Approximate values from a learned model for possibly hypothetical materials (not simulated directly):

orthorhombic GaZn2Nb(041) in Cmcm, no. 63 / ML-DFT (r2SCAN) / surface energy: 1.59 J/m²
Rb3AlTe3 in P21/c / ML-r²SCAN+rVV10 / hole mass: 4.3 m_e
Bi2O3 in P-421c, F on O's site / ML-r²SCAN with HSE06 band edges (remark: further charges may be stable) / transition level above valence band (+1/0): 2.65 eV
monoclinic IrSn3Al7Sc8Mg21 in Cm, no. 8 / ML-DFT (r2SCAN) / formation energy: -0.24 eV per atom
cubic Mn2Mg3(111) in P4132, no. 213 / ML-DFT (r2SCAN) / surface energy: 1.08 J/m²
P4/nmm SnO(001) on Fd-3m Si(110) / ML-r²SCAN+rVV10 (remark: this method failed a lab check) / work of separation: 1.00 J/m²
Im-3m Cr(100) on P6/mmm VB2(10-12) / ML-r²SCAN+rVV10 (remark: this method failed a lab check) / work of separation: 4.55 J/m²
AuAl3O6 in P2/m / ML-hybrid DFT (HSE06) / formation energy: -2.30 eV per atom
hexagonal BTa7O19 in P-6c2, no. 188, vacant O site, defect formation energy minimized over growth conditions / ML-r²SCAN with HSE06 band edges (remark: further charges may be stable) / formation energy with Fermi level in mid gap: -1.07 eV
trigonal Sn2InV9(10-10) in P-3c1, no. 165 / ML-DFT (PBEsol) / work function: 4.44 eV
trigonal Sc2La6GeSe14 in P3, no. 143 / ML-DFT (r2SCAN) / electronic permittivity: 7.97
monoclinic BeMg3Sr3F14 in C2/c, no. 15 / ML-DFT (r2SCAN) / predicted band gap: 7.68 eV